Approximate values from a learned model for known or invented materials (not simulated directly).

ML-r2SCAN+rVV10 run on Fm-3m LiF(100) on R3m GeTe(11-20) (remark: this method failed a lab check) finished: work of separation per unit area = 0.20 J/m²
ML-r2SCAN+rVV10 with HSE06 band edges run on 1L-α-In2Se3 (octahedral In down)/Sb(0001) (remark: this method failed a lab check) finished: electron Schottky barrier = -0.39 eV
ML-r²SCAN run on Ta5AgSi in F-43m (remark: without LO-TO splitting) finished: maximum zone-center phonon frequency (no LO-TO splitting) = 345 1/cm
ML-r²SCAN run on MnZr electrode on a-HfO2 (remark: a learned potential made the glass; this method failed a lab check) finished: Φ_m,eff = 3.50 eV